Estimates, from a fitted model

# ML-estimated volume per atom [Å³/atom]; ML-estimated highest phonon frequency ω_max [cm⁻¹]; ML-estimated characteristic Debye temperature [K]; ML-estimated thermal conductivity [W m⁻¹ K⁻¹]
Cl4CuO12Pb5S4 (C2/c, #15), 17.6 1100 215 1.13
TlIn3SeO9, 13.2 850 320 2.78
Mg3Tl2Te4, 32 270 150 0.76
Ag8Sc, 17.4 190 225 76
MnH3CNO3 (Pna21, #33), 10.1 3500 369 1.64
Sr4Fe3B3CO15, 11.9 1500 445 3.13
SmBrAl (P-62m, #189), 26 310 235 2.45
I4/m Sr2CuIrO6, 12.4 710 320 2.62
Ni2PrC3O9F, 10.5 1600 494 2.79
Li2H5C6SIO5 (P21/c, #14), 12.5 3100 258 1.76
Mn6AlPTi3O16, 11.1 900 539 2.38
KErPO4F, 13.7 1100 400 1.64
K2Al2SiSe6, 28 510 191 0.86
LaNi2In8, 22 200 217 26.8
Ag2CuF4, 13.2 500 215 0.96
SrH4C2S2N2O2, 13.7 3000 267 1.39
Fe6HfSi6, 12.2 460 586 4.52
K2Si2Ni2Os3Se5, 21 450 204 1.86
CsNaNdPO5, 15.4 1100 342 1.19
NaYCr2H4O10, 11.6 2100 374 2.16
ZnS0.96O0.04 (F-43m, #216), 19.4 350 341 10.4
BaTmSi2Al2O2N5 (P63mc, #186), 12.5 1000 561 3.32
AgHgOBr, 22 530 113 0.79
CsAu2Cl3, 30 300 84.9 0.372